Neural-network predictions

[ML-HSE06 + spin-orbit coupling] interface of GaAs0.6875Sb0.3125 with AlAs0.375Sb0.625 on a (001) InAs substrate (remark: this method failed a lab check): Ec(AlAs0.375Sb0.625) - Ec(GaAs0.6875Sb0.3125) = 0.78 eV
[ML-r2SCAN meta-GGA] hexagonal Ca8 In1 Mg2 Mn1 in P6322, hexagonal: K0 = 24.3 GPa
[ML-r2SCAN meta-GGA] monoclinic Ag1 Sc1 Se3 Sr1 in P21/m, monoclinic, T = 300 K: phonon thermal conductivity of the isotopically pure crystal = 1.24 W/m-K
[ML-r2SCAN meta-GGA] monoclinic Al3 In1 La3 in C2/m, monoclinic: Drude plasma frequency = 1.79 eV
[ML-r2SCAN and r2SCAN+rVV10] monoclinic Li1 Te2 Y1 in P2/m, monoclinic: static dielectric constant κ = 15.8
[ML-r2SCAN meta-GGA] Ag2PSe3 in C2/m, (130) surface: surface energy γ = 0.20 J/m²
[ML-r2SCAN meta-GGA] non-crystalline AlMgTiOxNy (Al:Mg:Ti = 72:19:9, O:N = 72:28) (remark: a learned potential made the glass): ΔEf = -2.50 eV per atom
[ML-r2SCAN+U and HSE06] monoclinic Cs1 Fe1 Li3 O4 Rb1 in C2, monoclinic: static dielectric constant κ = 10.4